formula	method	remark	ideal work of separation (W_sep) [J m-2]
KYS2(10-14) [R-3m] grown on W2C(010) [Pbcn]	ML-r2SCAN+rVV10	this method failed a lab check	1.89
PtGe(101) [Pnma] grown on Ge4As2Te7(0001) [R-3m]	ML-r2SCAN+rVV10	this method failed a lab check	0.91
NaCl(100) [Fm-3m] grown on TiSi(210) [Pnma]	ML-r2SCAN+rVV10	this method failed a lab check	0.42
RhSi(100) [P213] grown on LaPb3(100) [Pm-3m]	ML-r2SCAN+rVV10	this method failed a lab check	1.97